Q: What does ML-r2SCAN with HSE06 band edges give for dimolybdenum boride/silicon(001), with Al segregated at the interface (remark: this method failed a lab check)?
A: The Schottky barrier Φn is 0.51 eV.

Task: estimate the ML-HSE06 result for amorphous Ge24Ga20S56 (remark: a learned potential made the glass).
Answer: estimated bandgap energy with band tails omitted 2.56 eV

Task: estimate the ML-r2SCAN result for GaTa on amorphous Al2O3 (remark: a learned potential made the glass).
Answer: work per unit area to separate the interface without relaxation 0.91 J/m^2

Q: What does an ML model of a dielectric-dependent hybrid with spin–orbit coupling give for the SrSn0.5Ge0.5O3/sodium tantalate heterojunction on K0.5Ag0.5NbO3(001) (remark: this method failed a lab check)?
A: The valence band offset ΔEv (positive if lower in NaTaO3) is -0.05 eV.